Within ML-r²SCAN, Sc3Ag3Sn7Ir (P6322) is found to have a cohesive energy of 3.93 eV/atom.
Within ML-r²SCAN, the Co-Rh-Pt-Ag compound CoRhPtAg (I4̄m2) is found to have a cohesive energy of 4.67 eV/atom.
Within ML-r2SCAN+rVV10, ZnIn2 (P4/nmm) is found to have a cohesive energy of 2.22 eV/atom.
Within ML-r²SCAN, LiAl₂V₂Sb₄MoRh₇ (P4mm) is found to have a cohesive energy of 4.82 eV/atom.
Within ML-r2SCAN+rVV10, Ba12Si3O5 (Ia-3d) is found to have a cohesive energy of 4.41 eV/atom.
Within ML-r²SCAN, MnSn₈Ge₇F₄₈ (Fmmm) is found to have a cohesive energy of 4.09 eV/atom.
Within ML-r2SCAN+rVV10, NbGa₃BAs₆Ru₁₀ (P2₁/c) is found to have a cohesive energy of 5.49 eV/atom.
Within ML-r2SCAN+rVV10, ZnAlGeSb3 (Cm) is found to have a cohesive energy of 3.05 eV/atom.
Within ML-r²SCAN, mercury manganese chromium sulfide (HgMnCrS₄) (Imma) is found to have a cohesive energy of 3.48 eV/atom.
KPuClF₄ (C2/m) was studied in ML-r²SCAN, where its cohesive energy equals 4.67 eV/atom.
Ag3Sr2UTe6 (C2/m) was studied in ML-r2SCAN+rVV10, where its cohesive energy equals 3.78 eV/atom.
Within ML-r²SCAN, iron tin boride (FeSnB) (C2/m) is found to have a cohesive energy of 4.62 eV/atom.